Estimated by a model fitted to DFT

Calculations on the complex formed by As at a substitutional site and Au at a substitutional site in diamond-cubic germanium [Fd-3m] with ML-predicted hybrid DFT (HSE06) yield a complex binding energy (As(Ge)^+1 + Au(Ge)^-1 ⇌ (As(Ge)–Au(Ge))^0, > 0 is attractive) of 0.69 eV.

Calculations on B on W's site next to C on S's site in 2H-WS2 [P63/mmc] with ML-estimated hybrid DFT (HSE06) yield a complex binding energy (B(W)^0 + C(S)^0 ⇌ (B(W)–C(S))^0, > 0 is attractive) of 0.69 eV.

Calculations on the complex formed by a substitutional F impurity at the O site and C in an interstitial position in α-tin(II) oxide [P4/nmm] with surrogate hybrid DFT (HSE06) yield a complex binding energy (EF at the VBM, > 0 is attractive) of -0.29 eV.

Calculations on the complex formed by a substitutional Y impurity at the Zn site and a native Ga interstitial in InGaZnO4 (indium gallium zinc oxide) [P2/m] (modeled as an ordered alloy) with ML-estimated hybrid DFT (HSE06) yield a complex binding energy (Y(Zn)^+1 + Ga(i)^+3 ⇌ (Y(Zn)–Ga(i))^+4, > 0 is attractive) of -0.97 eV.

Calculations on the complex formed by Pd at a substitutional site and Co in an interstitial position in diamond cubic elemental silicon with ML-hybrid DFT (HSE06) yield a complex binding energy (EF at the VBM, > 0 is attractive) of 0.19 eV.

With ML-hybrid DFT (HSE06), we obtain for F on O's site next to Fe on Si's site in Si2N2O [Cmc21] a complex binding energy (F(O)^+1 + Fe(Si)^-1 ⇌ (F(O)–Fe(Si))^0, > 0 is attractive) of 1.63 eV.

With ML-hybrid DFT (HSE06), we obtain for the complex formed by a substitutional Ge impurity at the Al site and Ni in an interstitial position in α-aluminum(III) oxide [R-3c] a complex binding energy (EF at the CBM, > 0 is attractive) of 1.35 eV.

With surrogate hybrid DFT (HSE06), we obtain for the complex formed by a substitutional Zn impurity at the In site and a vacant In site in c-diindium trioxide a complex binding energy (EF at midgap, > 0 is attractive) of 0.8 eV.

Calculations on the complex formed by F in an interstitial position and N in an interstitial position in 3C-gallium monophosphide with surrogate hybrid DFT (HSE06) yield a complex binding energy (EF at midgap, > 0 is attractive) of 0.63 eV.

With ML-hybrid DFT (HSE06), we obtain for the complex formed by a substitutional Ag impurity at the Ga site and a substitutional Hf impurity at the Ga site in beta-gallium sesquioxide [C2/m] a complex binding energy (EF at midgap, > 0 is attractive) of 0.98 eV.

Calculations on the complex formed by a substitutional Te impurity at the Sb site and Ni in an interstitial position in zinc blende gallium(III) antimonide [F-43m] with ML-predicted hybrid DFT (HSE06) yield a complex binding energy (Te(Sb)^+1 + Ni(i)^0 ⇌ (Te(Sb)–Ni(i))^+1, > 0 is attractive) of 0.02 eV.

Calculations on the complex formed by F in an interstitial position and O in an interstitial position in diamond (carbon) with ML-hybrid DFT (HSE06) yield a complex binding energy (F(i)^-1 + O(i)^0 + h⁺ ⇌ (F(i)–O(i))^0, > 0 is attractive) of 1.63 eV.

With estimated hybrid DFT (HSE06), we obtain for the complex formed by a substitutional Sn impurity at the Ce site and a substitutional Y impurity at the Ce site in cubic ceric oxide a complex binding energy (EF at midgap, > 0 is attractive) of 0.2 eV.

With estimated hybrid DFT (HSE06), we obtain for Ca on B's site next to Ta on B's site in cubic BAs [F-43m] a complex binding energy (Ca(B)^-1 + Ta(B)^+2 ⇌ (Ca(B)–Ta(B))^+1, > 0 is attractive) of 1.08 eV.

With estimated hybrid DFT (HSE06), we obtain for the complex formed by a substitutional C impurity at the O site and H in an interstitial position in cubic scandium sesquioxide a complex binding energy (C(O)^0 + H(i)^+1 ⇌ (C(O)–H(i))^+1, > 0 is attractive) of 1.61 eV.

With estimated hybrid DFT (HSE06), we obtain for the complex formed by a substitutional P impurity at the O site and N in an interstitial position in rutile titanium(IV) oxide [P42/mnm] a complex binding energy (P(O)^+5 + N(i)^-1 ⇌ (P(O)–N(i))^+4, > 0 is attractive) of 1.46 eV.

With estimated hybrid DFT (HSE06), we obtain for the complex formed by Si on the C site and a vacant Si site in 4H-carborundum [P63mc] a complex binding energy (Si(C)^+1 + Vac(Si)^0 + 2 h⁺ ⇌ (Si(C)–Vac(Si))^+3, > 0 is attractive) of 3.55 eV.

Calculations on the complex formed by a substitutional Be impurity at the Mg site and Co in an interstitial position in MgO (magnesium monoxide) [Fm-3m] with surrogate hybrid DFT (HSE06) yield a complex binding energy (Be(Mg)^0 + Co(i)^+2 ⇌ (Be(Mg)–Co(i))^+2, > 0 is attractive) of 0.91 eV.

With ML-predicted hybrid DFT (HSE06), we obtain for Al on Ge's site next to vanadium (V, which isn't a vacancy) on Si's site in zinc-blende SiGe [F-43m] (an ordered alloy) a complex binding energy (Al(Ge)^-1 + vanadium(Si)^0 ⇌ (Al(Ge)–vanadium(Si))^-1, > 0 is attractive) of 0.12 eV.

With estimated hybrid DFT (HSE06), we obtain for the complex formed by Li in an interstitial position and a native O interstitial in monoclinic hafnium(IV) oxide [P21/c] a complex binding energy (EF at midgap, > 0 is attractive) of 0.98 eV.

Calculations on the complex formed by a substitutional C impurity at the O site and a substitutional Y impurity at the La site in A-lanthanum sesquioxide with estimated hybrid DFT (HSE06) yield a complex binding energy (C(O)^+6 + Y(La)^0 ⇌ (C(O)–Y(La))^+6, > 0 is attractive) of 0.58 eV.

With ML-predicted hybrid DFT (HSE06), we obtain for the complex formed by a substitutional Si impurity at the Zn site and N in an interstitial position in zinc blende ZnTe a complex binding energy (neutral pair from neutral constituents, > 0 is attractive) of 1.5 eV.

With estimated hybrid DFT (HSE06), we obtain for Ga on Al's site next to Hf on Al's site in rhombohedral LaAlO3 [R-3c] a complex binding energy (neutral pair from neutral constituents, > 0 is attractive) of 0.08 eV.

With surrogate hybrid DFT (HSE06), we obtain for Na on W's site next to a vacancy of W in 2H-WSe2 [P63/mmc] a complex binding energy (Na(W)^0 + Vac(W)^0 ⇌ (Na(W)–Vac(W))^0, > 0 is attractive) of 2.54 eV.